Machine-learning estimates, not calculations

ML-r²SCAN predicts that B_i migration in ZnO (singly positive) has a migration barrier of 1.13 eV.

ML-predicted HSE gives As on N's site next to Se on N's site in wurtzite AlN in P63mc (remark: shallow levels aren't counted) a (+2/+1) level relative to the valence band maximum of 1.07 eV.

ML-HSE predicts that Mo_i migration in zinc-blende ZnS in F-43m, No. 216 (triply positive) has a migration barrier of 1.43 eV.

ML-predicted HSE predicts that a complex of Mg incorporated on the Al sublattice and F in an interstitial position in θ-Al2O3 (remark: shallow levels aren't counted) has an acceptor ionization energy (0/-1) of 1.2 eV.